amorphous Zr64Ca36 by ML-r2SCAN (remark: a learned potential made the glass) → density 4.05 g/cm³
Ag₃Mg₂P₅O₁₆ (No. 13) by ML-HSE06 → estimated band gap 4.49 eV
Sr7Ni4O19 (C2/m), at 300 K by ML-r2SCAN → isotopically pure lattice thermal conductivity 1.64 W/(m K)
a-Si₀.₈₁La₀.₁₃Sc₀.₀₆O₁.₉₀₅ by ML-r2SCAN (remark: a learned potential made the glass) → estimated gap with tail states 4.53 eV
amorphous Sb14Ga7Se69Ge10 by ML-HSE06 (remark: a learned potential made the glass) → estimated gap without tail states 1.89 eV
Na2ZnZrO4 (Pc) by ML-r2SCAN → bulk modulus 78 GPa
bilayer of Ca₃Y₂O₅Br₂ by ML-r²SCAN+rVV10 (remark: this method failed a lab check) → work of separation 0.320 J/m²
AlGaN (6.25% Al)–InGaN (93.75% In) heterointerface, pseudomorphic on Al₀.₅Ga₀.₅N(101̄0) by ML-HSE06 with spin–orbit coupling (remark: this method failed a lab check) → electron barrier from the first layer into the second -1.40 eV
cobalt metal (No. 225), dilute In dopant by ML-r2SCAN → heat of solution from its element 0.96 eV
Sc₄In₄SiC₂N (No. 156) by ML-r2SCAN → bulk modulus 92 GPa
Y₂ZrO₂ (No. 71) by ML-r2SCAN → bulk modulus 118 GPa
Ba₂InGa₃ (No. 10) by ML-r2SCAN → shear modulus 25.5 GPa
trigonal Rb₂PtC₂(112̄0)/fluorite ThO₂(111) heterojunction by ML-r²SCAN+rVV10 with HSE06 band edges → valence offset (film less substrate) 3.44 eV
a-Ga₀.₀₆Ge₀.₀₆Te₀.₇₂S₀.₁₆ by an ML model of a learned potential → density 5.20 g/cm³
PbTiO3/La0.5Bi0.5ScO3 on BaTiO3(001) by an ML model of a dielectric-dependent hybrid with spin–orbit coupling (remark: this method failed a lab check) → hole barrier from the first layer into the second 0.26 eV
cubic C(100)/orthorhombic Bi₂TeO₅(100) heterojunction by ML-r²SCAN+rVV10 with HSE06 band edges → valence offset (film less substrate) 0.53 eV
VAgAu₂ (No. 123) by ML-PBEsol with spin–orbit coupling → resistivity at 300 K 21.3 μΩ cm
Nd3Hf2O7Cl3 (P21) by ML-r2SCAN → electronic permittivity 4.10
a-Ga₀.₂₃Ge₀.₃Te₀.₄₇ by ML-r²SCAN+D3 (remark: a learned potential made the glass) → estimated gap without tail states 1.18 eV
TlPt₂Se₃ (No. 164), I-for-Se substitution by ML-r²SCAN with HSE06 band edges (remark: further charges may be stable) → transition level above valence band (+1/0) 0.72 eV
GaAsO2 (P-6m2) by ML-HSE06 → estimated band gap 0.00 eV
Sn₈MoO₁₂(SO₄)₇ (No. 122) by ML-r2SCAN → shear modulus 37.7 GPa
crystalline Ti₃CrN₄–a-HfSiO₄ interface by ML-r2SCAN (remark: a learned potential made the glass) → unrelaxed work of separation 1.02 J/m²
β-Al0.25In0.25Ga1.5O3/β-Al0.75Ga1.25O3 on β-Al0.25Ga1.75O3(−201) by an ML model of a dielectric-dependent hybrid with spin–orbit coupling (remark: this method failed a lab check) → hole barrier from the first layer into the second 0.25 eV
SrPr₂Sc₂O₇ (No. 36) by ML-r2SCAN (remark: without LO-TO splitting) → top optical phonon 690 cm⁻¹
In₂GeSe (No. 164) by ML-HSE06 → estimated band gap 0.26 eV
PoO(SO4) (Pnma), (210) surface by ML-r2SCAN → ionization potential 7.80 eV
crystalline RuW–a-Al₂O₃ interface by ML-r2SCAN (remark: a learned potential made the glass; this method failed a lab check) → effective work function 4.51 eV
Cu(111)/WSe₂ monolayer contact by ML-r²SCAN+rVV10 → unrelaxed work of separation 0.78 J/m²
Ga₄V₂O₉ (No. 15), (111̄) surface by ML-r²SCAN+U+rVV10 → surface energy 1.49 J/m²
amorphous Zr₀.₆Al₀.₂₉Co₀.₁₁ alloy by ML-r2SCAN (remark: a learned potential made the glass; the modulus is about 15% above a fully relaxed glass's) → Young's modulus 95 GPa
TiAuP (No. 11), (101̄) surface by ML-r²SCAN+rVV10 → work function 4.64 eV